Estimates for ideal, clean interfaces

* F-43m InSb(110) on R-3 TiNb3O6(10-11): surrogate r2SCAN+rVV10 work of interfacial separation 0.49 J m⁻²
* FeNi3(110) (Pm-3m) grown on Zn(10-10) (P63/mmc): surrogate r2SCAN+rVV10 work of interfacial separation 3.47 J m⁻²
* CuAl2(211) (I4/mcm) grown on CuBS2(101) (I-42d): surrogate r2SCAN+rVV10 (remark: this method failed a lab check: work of separation) work of interfacial separation 1.76 J m⁻²
* Ru5Si3(010) (Pbam) grown on BaTiO3(100) (Amm2): surrogate r2SCAN+rVV10 (remark: this method failed a lab check: work of separation) work of interfacial separation 1.97 J m⁻²
* TaMoN(001) (P4/nmm) grown on ScN(100) (Fm-3m): surrogate r2SCAN+rVV10 (remark: this method failed a lab check: work of separation) work of interfacial separation 4.04 J m⁻²
* W(100) (Im-3m) grown on Hf(0001) (P63/mmc): surrogate r2SCAN+rVV10 work of interfacial separation 5.52 J m⁻²
* Ag4SiO4(101) (P42/n) grown on GeSb2Te4(0001) (R-3m): surrogate r2SCAN+rVV10 work of interfacial separation 0.79 J m⁻²
* Ir(111) (Fm-3m) grown on Ta4N5(001) (I4/m): surrogate r2SCAN+rVV10 work of interfacial separation 3.42 J m⁻²
* Bi(01-12) (R-3m) grown on SrNb4O6(001) (P4/mmm): surrogate r2SCAN+rVV10 work of interfacial separation 0.84 J m⁻²
* Fm-3m Pd(110) on Pnma GdAlO3(001): surrogate r2SCAN+rVV10 (remark: this method failed a lab check: work of separation) work of interfacial separation 1.83 J m⁻²
* SrSn2As2(0001) (R-3m) grown on Ir(111) (Fm-3m): surrogate r2SCAN+rVV10 work of interfacial separation 2.16 J m⁻²
* IrSi(010) (Pnma) grown on Y3Ge4(001) (Cmcm): surrogate r2SCAN+rVV10 work of interfacial separation 2.6 J m⁻²